{"compound": "AgBa2BO4", "space_group": "P-1", "method": "ML-DFT-r2SCAN", "elastic modulus c12 [GPa]": 45}
{"compound": "RbVO8P2", "space_group": "P21/c", "method": "ML-DFT-r2SCAN", "elastic modulus c12 [GPa]": 18}